Calculated results with some random noise added

| Formula | Symmetry | System | Method | Remark | Result |
|---|---|---|---|---|---|
| monoclinic HfO2 | - | Nb on Hf's site next to interstitial N | approximate HSE06 | Nb_Hf–N_i can rearrange into a lower defect; N_i can rearrange into a lower defect | neutral complex dissociation energy 1.67 eV |
| quartz (SiO2) | P3221 | nearest-neighbour pair of Al occupying one Si site and Ge occupying one Si site | approximate HSE06 | - | defect-pair binding energy for Al_Si(-1) + Ge_Si(0) → Al_Si–Ge_Si(-1) -0.36 eV |
| diamond-cubic Ge | - | extra F atom between lattice sites and B occupying one Ge site on neighbouring sites | approximate HSE06 | - | binding energy for B_Ge(-1) + F_i(-1) → B_Ge–F_i(-2) -0.6 eV |
| 4H-SiC | - | nearest-neighbor pair of nitrogen at a carbon site and fluorine substituting for carbon | approximate HSE06 | F_C–N_C(+4) may not be converged | reaction energy gain for F_C(+3) + N_C(+1) → F_C–N_C(+4) -1.34 eV |
| monoclinic ZrO2 | - | extra, interstitial oxygen atom next to an oxygen atom at an interstitial site | approximate HSE06 | - | pair binding energy (O_i(0) + O_i(+1) → O_i–O_i(+1)) 0.05 eV |
| β-Ga2O3 | - | Ca on Ga's site next to Hf on Ga's site | approximate HSE06 | - | binding energy for Ca_Ga(-1) + Hf_Ga(+1) → Ca_Ga–Hf_Ga(0) 0.29 eV |